Estimates from a network trained on simulations for possibly hypothetical materials (not first-principles results)

[ML-r2SCAN+rVV10] NiGe(210) covered by Cu3Au(111) (remark: this method failed a lab check): separation work = 2.42 J/m2
[ML-r2SCAN+rVV10] B-ended TaB2(0001) covered by CuAu(101) (remark: this method failed a lab check): separation work = 2.57 J/m2
[ML-r2SCAN+rVV10] RuB2(110) covered by Pd(111) (remark: this method failed a lab check): separation work = 4.13 J/m2
[ML-r2SCAN+rVV10] KBr(001) covered by V(110) (remark: this method failed a lab check): separation work = 0.50 J/m2
[ML-r2SCAN+rVV10] Rh(111) on VB(101) (CrB structure) (remark: this method failed a lab check): separation work = 4.97 J/m2
[ML-r2SCAN+rVV10] SnO2(110) covered by Zr(0001) (remark: this method failed a lab check): separation work = 4.50 J/m2
[ML-r2SCAN+rVV10] Sr-ended SrHfO3(101) covered by Sn(100) (remark: this method failed a lab check): separation work = 0.74 J/m2
[ML-r2SCAN+rVV10] Ru(0001) on LaB6(111) (calcium hexaboride structure) (remark: this method failed a lab check): separation work = 3.14 J/m2